Estimated by a model fitted to DFT

Within surrogate r2SCAN+rVV10, Cu2GeTe3(010) [Imm2] on an YB12(110) [Fm-3m] substrate is found to have a work of separation (WoS) of 1.57 J/m^2.